Output of a DFT surrogate for known or invented materials (not simulated directly):

With ML-r²SCAN, we obtain for a neutral Y vacancy in Y2Co2C3 (C2/m) (Y-rich) an E_f of 4.08 eV.

Calculations on a neutral S vacancy defect in LiGa2S4 (Fd-3m) (S-rich) with ML-r²SCAN yield an E_f of -0.25 eV.

With ML-r²SCAN, we obtain for a neutral C vacancy defect in ScZr2C3 (Immm) (C-rich) an E_f of -0.08 eV.

With ML-r²SCAN, we obtain for a neutral N vacancy defect in Ge3MoN3 (P63/mmc) (N-rich) an E_f of 1.15 eV.

With ML-r2SCAN+rVV10, we obtain for a neutral O vacancy defect in Sr5Cu2O8 (I4/mmm) (O-rich) an E_f of 1.94 eV.

With ML-r²SCAN, we obtain for a neutral O vacancy in RuV2O5 (P-1) (O-rich) an E_f of 4.36 eV.

Calculations on a neutral Sn vacancy defect in V5Sn2C4 (P-3m1) (Sn-rich) with ML-r²SCAN yield an E_f of 0.26 eV.

With ML-r²SCAN, we obtain for a neutral O vacancy defect in Gd2Ti2O7 (Cmc21) (O-rich) an E_f of 5.77 eV.

Calculations on a neutral Al vacancy in TiAl2 (Cmmm) (Al-rich) with ML-r²SCAN yield an E_f of 2.12 eV.

With ML-r2SCAN+rVV10, we obtain for a neutral Cu vacancy defect in Tb3CuSiSe7 (P63) (Cu-rich) an E_f of 0.98 eV.

Calculations on a neutral O vacancy defect in YMgO3 (Pnma) (O-rich) with ML-r2SCAN+U yield an E_f of 0.12 eV.

With ML-HSE, we obtain for a neutral S vacancy defect in AlNi2S (R-3m) (S-rich) an E_f of 2.37 eV.